Machine-learning estimates, not calculations

At the ML-predicted HSE level, Fe on Ga's site next to Mo on Ga's site in beta-Ga2O3 in C2/m (remark: shallow levels aren't counted) shows a charge-state transition level (0/−) referenced to the VBM of 3.84 eV.
According to estimated HSE, La on Hf's site next to interstitial Cr in monoclinic HfO2 in P21/c (remark: shallow levels aren't counted) has a charge-state transition level (+/0) referenced to the VBM of 3.02 eV.
At the ML-estimated r²SCAN level, Tiᵢ migration in orthorhombic disilicon dinitride oxide (+4 charge state) shows a migration barrier of 1.21 eV.
According to ML-HSE, an As_{N}-Hf_{Al} pair in aluminum nitride (remark: shallow levels aren't counted) has a charge-state transition level (+/0) under the CBM of 1.03 eV.
According to surrogate r²SCAN, Mnᵢ migration in magnesium oxide (+3 charge state) has a migration barrier of 0.94 eV.
At the estimated HSE level, a Ti_{Zn}-Znᵢ pair in zinc oxide (remark: shallow levels aren't counted) shows a charge-state transition level (4+/3+) referenced to the VBM of 1.42 eV.
According to estimated HSE, a Ba_{In}-Fᵢ pair in IGZO in P2/m (ordered alloy phase) has an Eb for neutral defects (positive = bound) of 1.12 eV.
According to ML-estimated r²SCAN, Brᵢ migration in zinc-blende boron nitride (+1 charge state) has a migration barrier of 2.58 eV.
At the ML-HSE level, an Y_{Si}-Kᵢ pair in zircon-type hafnium silicate shows an Eb for (Y_{Si}-Kᵢ)• formed from Y_{Si}× + Kᵢ• (positive = bound) of 0.51 eV.
According to ML-HSE, a Ru_{Si}-Feᵢ pair in 3C-silicon carbide (remark: shallow levels aren't counted) has a charge-state transition level (2+/+) referenced to the VBM of 0.92 eV.
According to ML-estimated HSE, an As_{Al}-Sc_{Al} pair in α-alumina in R3̄c has an Eb for (As_{Al}-Sc_{Al})′′′ formed from As_{Al}′′ + Sc_{Al}′ (positive = bound) of 0.68 eV.
According to ML-estimated r²SCAN, Ruᵢ migration in gallium nitride (neutral) has a migration barrier of 1.49 eV.
At the surrogate HSE level, an In_{Cu}-Hᵢ pair in cuprite (cuprous oxide) shows an Eb for (In_{Cu}-Hᵢ)• formed from In_{Cu}• + Hᵢ× (positive = bound) of 0.13 eV.
At the estimated HSE level, Ce on O's site next to interstitial Ni in ceria (CeO2) in Fm-3m shows an Eb for (Ce_{O}-Niᵢ)••••• formed from Ce_{O}•••• + Niᵢ• (positive = bound) of 0.42 eV.
According to surrogate HSE, a Sb_{Zr}-W_{Zr} pair in monoclinic zirconia in P2₁/c has an Eb for Fermi energy at the conduction band edge (positive = bound) of -0.09 eV.
According to estimated HSE, a Sn substitutional on Si adjacent to vanadium at an interstitial site in beta-silicon nitride has an Eb for (Sn_{Si}-vanadiumᵢ)′ formed from Sn_{Si}′′ + vanadiumᵢ• (positive = bound) of 2.49 eV.